ML estimates for real and hypothetical materials (not calculations)

Calculations on the (100) surface of monoclinic AgNiBr₄ (space group P2₁/c, no. 14) with ML-r²SCAN+rVV10 yield a specific surface energy of 0.23 J/m2.

Calculations on the (110) surface of MgIrCuGa (space group F-43m) with ML-DFT (r2SCAN) yield a specific surface energy of 1.23 J/m2.